compound  symmetry  functional  remark  result
Li3Mg3Ti6Mn4O22  P-1  ML-r²SCAN+U  -  B_0 139 GPa
Mg2Cu2Fe  P2/c  ML-r2SCAN  -  ΔH_f 0.05 eV/atom
Bi2Sb2Te3Se3  R3m  ML-r2SCAN  -  shear modulus of elasticity 15.8 GPa
Ba3Pd2Zn3 (1 0 1)  Cmcm  ML-r2SCAN  -  E_vac − E_F 2.41 eV
AlSb0.75As0.25/Al0.5625Ga0.4375As0.125Sb0.875 heterojunction, coherently strained to (110)-oriented GaSb  -  ML-HSE06 with spin–orbit coupling  this method failed a lab check  barrier height for holes going from the first layer to the second layer -0.25 eV
CdMnBr4  R-3m  ML-r²SCAN+U+rVV10  -  electron effective mass 0.39 mₑ
monolayer WSi2N4 on ZrN(100)  -  ML-r²SCAN+rVV10  -  work of adhesion W_adh for rigid separation 0.61 J m⁻²
amorphous Zn23In17S45Te15  -  ML-r²SCAN+rVV10  a learned potential made the glass  mass density 4.64 g/cc